Approximate values: calculated results with some random noise added.

As for sulfur occupying Ge or Si lattice sites at the interface of Si₀.₅Ge₀.₅ on (110)-oriented silicon (1.19×10¹⁴/cm²) (remark: the alloy is an ordered stand-in), the ΔE_seg (Si₀.₅Ge₀.₅ bulk → interface) with approximate r2SCAN meta-GGA comes out at about 0.01 eV.
Entry for P_Si in the film at the a-Ti₀.₅₀(Si,Ge)0.50/Si₀.₅Ge₀.₅ interface (sample 6, site 9, neighbors: 4 Ti, 1 Ge, 1 Si): approximate r2SCAN (VASP, relaxed) E_seg relative to the bulk = -1.27 eV.
For reference, the approximate HSE06 hybrid DFT ΔE_m for 3D migration for migration of the chromium interstitial in wurtzite BeO (q=0, unpaired electrons: 4) is about 1.49 eV.
If approximate r2SCAN+rVV10 with HSE06 band edges is used for a Rb₂S₃ (010)/Ca₃Ti₂O₇ (100) stack, the resulting VBM of Rb₂S₃ relative to Ca₃Ti₂O₇ is about 0.96 eV.
In approximate HSE06 hybrid DFT, the ΔE_seg (In₀.₅Al₀.₅As bulk → interface) associated with nitrogen occupying the arsenic site at the boundary between the In₀.₅Al₀.₅As layer and the underlying In₀.₅Ga₀.₅As(001) (1.44×10¹⁴/cm²) is 0.03 eV.
Question: For P4/mmm CuAu(101) on P21/m ZrSe3(001) (remark: this method failed a lab check: a barrier's change between two metals on one substrate), what is the φ_Bp in approximate r2SCAN+rVV10 with HSE06 band edges? Answer: about 0.7 eV.
The metastable (-3/-4) transition level below the conduction band obtained with approximate HSE06 hybrid DFT for La on Hf's site next to W on Hf's site in HfZrO4 (Pc, an ordered alloy) (remark: some electrons of La_Hf–W_Hf(-4) may be the host's own) is 0.2 eV.
[approximate r2SCAN meta-GGA] The metastable (+1/0) donor level above the valence band for In on Ga's site next to a vacancy of O in β-Ga2O3 (C2/m) is about 1.83 eV.
With approximate HSE06 hybrid DFT, the (0/-1) acceptor level below the conduction band for the (Vac_O + C_O) complex in m-ZrO₂ is 0.1 eV.
For Si substituting for Al or Ga at the Al₀.₂₅Ga₀.₇₅N/GaN(0001) interface (2.85×10¹⁴/cm²), the approximate r2SCAN meta-GGA energy on the Ga site in the third GaN atomic layer relative to the main interface site is 0.0 eV.
The table lists the approximate r2SCAN meta-GGA migration barrier ΔE_m in all three dimensions (upper limit) for migration of the helium interstitial in hexagonal La₂O₃ (q=0) (remark: The lowest form's or the saddle's largest moves, in the smaller cell and then in HSE06, add up to over 0.8 Å, so HSE06's value is less sure) as about 1.90 eV.
